Estimates for ideal, clean interfaces

{"compound": "Se (10-10) covered by Cr3C (010)", "method": "estimated r2SCAN+rVV10", "remark": "this method failed a lab check: work of separation", "work of separation [J/m²]": 4.17}
{"compound": "BAs (110) covered by WN (10-12)", "method": "estimated r2SCAN+rVV10", "remark": "this method failed a lab check: work of separation", "work of separation [J/m²]": 3.03}
{"compound": "Pnma NiGe(101) on Pnma Pt2Ge3(001)", "method": "estimated r2SCAN+rVV10", "work of separation [J/m²]": 2.66}
{"compound": "V6Si5 (010) covered by Li (110)", "method": "estimated r2SCAN+rVV10", "work of separation [J/m²]": 2.08}
{"compound": "NaMgAs (001) covered by IrO2 (110)", "method": "estimated r2SCAN+rVV10", "remark": "this method failed a lab check: work of separation", "work of separation [J/m²]": 1.07}
{"compound": "MgCu2 (110) covered by NbGa3 (101)", "method": "estimated r2SCAN+rVV10", "work of separation [J/m²]": 3.22}
{"compound": "Rb2PtCl6 (111) covered by Bi (0001)", "method": "estimated r2SCAN+rVV10", "remark": "this method failed a lab check: work of separation", "work of separation [J/m²]": 0.3}
{"compound": "F-43m BN(110) on C2/c NdNbO4(010)", "method": "estimated r2SCAN+rVV10", "work of separation [J/m²]": 1.48}